Task: estimate the ML model of a dielectric-dependent hybrid + spin-orbit coupling result for LaBiO3/Ba0.5Sr0.5ZrO3 on K0.5Ag0.5TaO3(001) (remark: this method failed a lab check).
Answer: electron barrier from the first layer into the second 0.78 eV

Task: estimate the ML model of a dielectric-dependent hybrid + spin-orbit coupling result for the β-AlGa0.5In0.5O3–β-Ga1.25Al0.75O3 heterointerface (substrate: β-Al0.75Ga1.25O3(−201)) (remark: this method failed a lab check).
Answer: electron barrier from the first layer into the second 0.40 eV

Task: estimate the ML model of a dielectric-dependent hybrid + spin-orbit coupling result for the β-Ga0.75Al1.25O3–β-Ga2O3 heterointerface (substrate: β-Ga2O3(001)) (remark: this method failed a lab check).
Answer: electron barrier from the first layer into the second -1.10 eV

Task: estimate the ML model of a dielectric-dependent hybrid + spin-orbit coupling result for PbHf0.25Ti0.75O3/BiInO3 on SrTiO3(001) (remark: this method failed a lab check).
Answer: electron barrier from the first layer into the second 0.96 eV

Task: estimate the ML model of a dielectric-dependent hybrid + spin-orbit coupling result for PbTiO3/LaAl0.5Ga0.5O3 on BaTiO3(001) (remark: this method failed a lab check).
Answer: electron barrier from the first layer into the second 1.94 eV

Q: What does an ML model of a dielectric-dependent hybrid + spin-orbit coupling give for the Ba0.5Sr0.5Zr0.25Ge0.75O3–KNb0.75Ta0.25O3 heterointerface (substrate: KTa0.25Nb0.75O3(001)) (remark: this method failed a lab check)?
A: The electron barrier from the first layer into the second is -1.17 eV.

Task: estimate the ML model of a dielectric-dependent hybrid + spin-orbit coupling result for KTaO3/NaNbO3 on SmGaO3(001) (remark: this method failed a lab check).
Answer: electron barrier from the first layer into the second -0.29 eV

Task: estimate the ML model of a dielectric-dependent hybrid + spin-orbit coupling result for the SrTi0.75Zr0.25O3–Ag0.5K0.5NbO3 heterointerface (substrate: LaScO3(001)) (remark: this method failed a lab check).
Answer: electron barrier from the first layer into the second -0.60 eV